Estimated by a model fitted to DFT

trigonal Ti₃O(0001)/hexagonal Ti₂AlC(0001) stack by ML-estimated r²SCAN+rVV10 => work of separation 4.5 J/m²
cubic SrS(100)/tetragonal SnO₂(110) stack by ML-estimated r²SCAN+rVV10 => work of separation 1 J/m²
AlB2-type YSi₂(10-11)/rhombohedral B₆As(01-12) stack by ML-estimated r²SCAN+rVV10 (remark: this method failed a lab check: work of separation) => work of separation 2 J/m²
β-Ta₂N(10-10)/hexagonal Pm(0001) stack by ML-estimated r²SCAN+rVV10 => work of separation 3 J/m²
tetragonal Mo₅Ge₃(110)/chalcopyrite CuAlTe₂(110) stack by ML-estimated r²SCAN+rVV10 (remark: this method failed a lab check: work of separation) => work of separation 1.7 J/m²
Fm-3m YSb(100) on Pnnm CaBr2(100) by ML-estimated r²SCAN+rVV10 (remark: this method failed a lab check: work of separation) => work of separation 0.6 J/m²
cubic YH₂(110)/monoclinic BiVO₄(010) stack by ML-estimated r²SCAN+rVV10 (remark: this method failed a lab check: work of separation) => work of separation 2 J/m²
P63/mmc Ti3Al(20-21) on Pnma IrGe(011) by ML-estimated r²SCAN+rVV10 => work of separation 3.9 J/m²
tetragonal TiH₂(101)/PbFCl-type NdSF(001) stack by ML-estimated r²SCAN+rVV10 (remark: this method failed a lab check: work of separation) => work of separation 1 J/m²
cubic LaRu₂(110)/cubic Ca(110) stack by ML-estimated r²SCAN+rVV10 => work of separation 2.3 J/m²
P4/mmm FeNi(100) on Fd-3m Bi2Ru2O7(111) by ML-estimated r²SCAN+rVV10 => work of separation 2.8 J/m²
cubic Ca(100)/trigonal Co₂AlSi₂(11-20) stack by ML-estimated r²SCAN+rVV10 => work of separation 2.2 J/m²
CrB-type NiB(110)/cuprite Cu₂O(110) stack by ML-estimated r²SCAN+rVV10 (remark: this method failed a lab check: work of separation) => work of separation 2.3 J/m²
rhombohedral RbSmO₂(0001)/cubic BeSe(111)A stack by ML-estimated r²SCAN+rVV10 => work of separation 0.4 J/m²
tetragonal ZrAl₃(001)/tetragonal ThOSe(001) stack by ML-estimated r²SCAN+rVV10 (remark: this method failed a lab check: work of separation) => work of separation 1 J/m²
hexagonal Zr₅Al₃C(10-10)/α-Th(110) stack by ML-estimated r²SCAN+rVV10 => work of separation 2.4 J/m²
cubic Nb₃Ge(100)/cubic LaPb₃(111) stack by ML-estimated r²SCAN+rVV10 => work of separation 2.2 J/m²
P21/c MoO2(10-1) on Imma BaAg2(121) by ML-estimated r²SCAN+rVV10 => work of separation 1.4 J/m²
P-62m Pt2Ge(10-11) on P2/c ScNbO4(11-1) by ML-estimated r²SCAN+rVV10 (remark: this method failed a lab check: work of separation) => work of separation 1.1 J/m²
hexagonal Cr₂AlC(0001)/δ-Ni₂Si(001) stack by ML-estimated r²SCAN+rVV10 => work of separation 4.9 J/m²
Cmcm ScGe(010) on I4/mmm Dy2O2Te(101) by ML-estimated r²SCAN+rVV10 (remark: this method failed a lab check: work of separation) => work of separation 1.2 J/m²
β-PbF₂(111)/trigonal SrZn₂P₂(0001) stack by ML-estimated r²SCAN+rVV10 => work of separation 0.9 J/m²
monoclinic LaTaO₄(001)/orthorhombic GeSe(001) stack by ML-estimated r²SCAN+rVV10 => work of separation 0.5 J/m²
orthorhombic antiperovskite Ba₃GeO(010)/tetragonal Cu₂HgGeS₄(001) stack by ML-estimated r²SCAN+rVV10 => work of separation 1 J/m²